monoclinic Ba₃AlAsS₇(0 1 0) surface (No. 8), from the bulk band edges | ML-HSE06 hybrid DFT | ionisation energy: 5.69 eV
non-crystalline Ti₀.₅₅Nb₀.₃₉La₀.₀₆O₂.₁₇ | ML-r²SCAN+rVV10 (remark: a learned potential made the glass) | formation energy per atom: -3.15 eV per atom
trigonal CsLu(SO₄)₂ (No. 147) | ML-r2SCAN meta-GGA | hole effective mass mh*: 10.2 mₑ
non-crystalline Al₀.₈₃Hf₀.₁₇O₁.₅₈ | ML-r²SCAN+rVV10 (remark: a learned potential made the glass) | elastic modulus: 160 GPa
tetragonal Hf₂(BO₄)(PO₄) (No. 82), (1 0 2) face, from the bulk band edges | ML-HSE06 hybrid DFT | ionisation energy: 8.55 eV
monoclinic AuGeAs (No. 5), Zn_As, Δμ at the growth limit of lowest defect ΔHf | ML-r²SCAN with HSE06 band edges (remark: further charges may be stable) | energy of defect formation with the Fermi level at the gap centre: 0.92 eV
HfO₂(111̄) (P2₁/c)/Mg₃NF₃(100) (Pm3̄m) interface | ML-r²SCAN+rVV10 with HSE06 band edges | hole barrier from HfO₂ into Mg₃NF₃: -1.04 eV
orthorhombic InLaAs₂ (No. 33) | an ML model of an optimally tuned hybrid with spin-orbit coupling | predicted band-gap energy: 1.08 eV
Hf2PbO (R-3m) | ML-r2SCAN meta-GGA | Drude plasma frequency: 5.26 eV
amorphous Si65Al21La14 oxide | ML-HSE06 hybrid DFT (remark: a learned potential made the glass) | predicted bandgap energy with band tails included: 5.71 eV
orthorhombic ordered Hg₀.₅Zn₀.₅Te (No. 31), Ru_Zn | ML-HSE06 hybrid DFT (remark: further charges may be stable) | (0/-) thermodynamic transition level above the valence band edge: 0.81 eV
CaTeF6 (Fm-3m) | ML-r2SCAN meta-GGA | hole effective mass mh*: 1.90 mₑ
hexagonal Sr₂Mg₂Sb₂O (No. 194) | ML-r²SCAN+rVV10 | G-modulus: 36.3 GPa
BaTiO₃(100) (P4mm) with a TaN(100) (Fm3̄m) overlayer | ML-r²SCAN+rVV10 with HSE06 band edges (remark: this method failed a lab check) | barrier height ΦBn: 0.07 eV
BaSrPb2Sn2 (P2/m), neutral Ba vacancy, Ba-rich | ML-r²SCAN+rVV10 | energy of formation: 3.09 eV
orthorhombic ordered Ba₁.₅Sr₀.₅Si (No. 72) | ML-r2SCAN meta-GGA | G-modulus: 12.8 GPa